Rough figures, taken from calculations and perturbed at random

Crystal, Symmetry, System, Theory, Remark, Result
monoclinic HfO2, -, Li_i-La_Hf associate, approximate HSE06, -, binding energy (positive if they attract) (between neutral defects) 5.12 eV
molybdenite (MoS2), P63/mmc, W_Mo-F_S associate, approximate HSE06, -, binding energy (positive if they attract) (Fermi level at mid-gap) -0.3 eV
4H-SiC, -, Mg_Si-Ge_Si associate, approximate HSE06, -, binding energy (positive if they attract) (Ge_Si(0) + Mg_Si(+1) → Ge_Si–Mg_Si(+1)) -0.17 eV
h-BN, P63/mmc, Si_B-C_B associate, approximate HSE06, -, binding energy (positive if they attract) (between neutral defects) 0.56 eV
2H-WS2, P63/mmc, H_i-V_W associate, approximate HSE06, -, binding energy (positive if they attract) (v_W(-2) + H_i(+1) → v_W–H_i(-1)) 2.12 eV
C, Fd-3m, O_C-As_C associate, approximate HSE06, As_C–O_C(-1) is lower with its parts further apart, binding energy (positive if they attract) (Fermi level at the conduction band's bottom) 5.53 eV
alpha-Al2O3, -, Mg_Al-F_O associate, approximate HSE06, -, binding energy (positive if they attract) (between neutral defects) 7.56 eV
wurtzite GaN, P63mc, V_Ga-Zn_Ga associate, approximate HSE06, Zn_Ga–v_Ga(-4) may not be converged; Zn_Ga–v_Ga can rearrange into a lower defect, binding energy (positive if they attract) (Zn_Ga(-1) + v_Ga(-3) → Zn_Ga–v_Ga(-4)) -1.1 eV